Predictions of a model fitted to DFT for possibly hypothetical materials (not first-principles results):

* SiGe(001)/nickel disilicide interface: ML-r2SCAN with HSE06 band edges (remark: this method failed a lab check) n-type barrier height 0.65 eV
* LaFeGe (Pnma): ML-r²SCAN unscreened plasma frequency 1.41 eV
* Pd3Pt3Ge2(100) (Pmmm): ML-r²SCAN work function 4.81 eV
* titanium nitride (001)/yttrium orthovanadate (100): ML-r2SCAN+rVV10 (remark: this method failed a lab check) reversible work per unit area to separate the interface into two free surfaces 0.93 J/m^2
* Fm-3m TiN(100) on Fm-3m CrN(100): ML-r2SCAN+rVV10 with HSE06 band edges (remark: this method failed a lab check) n-type barrier height 0.26 eV
* Na3Ba2USe6 (C2/m): ML-r2SCAN+rVV10 predicted band gap 1.37 eV
* yavapaiite-type BaHf(PO4)2, Br_O defect: ML-r2SCAN with HSE06 band edges (remark: further charges may be stable) (+1/0) defect level above the top of the valence band 4.36 eV
* Ba7Pu3In4N3O16 (C2/m), absolute temperature 300 K: ML-r2SCAN+rVV10 lattice contribution to thermal conductivity in the isotopically pure limit 1.73 W/(m K)